AgScSe2O8 (space group Cmmm) by ML-r2SCAN meta-GGA → estimated band gap 0.56 eV
ZrK2Rb2Po4 (space group P2_1/c) by ML-r2SCAN meta-GGA → estimated band gap 2.08 eV
sodium manganese(III) oxide (space group P2_1/c) by ML-r2SCAN+U → estimated band gap 1.93 eV
SnInLa4N (space group Cmcm) by ML-r2SCAN meta-GGA → estimated band gap 0.00 eV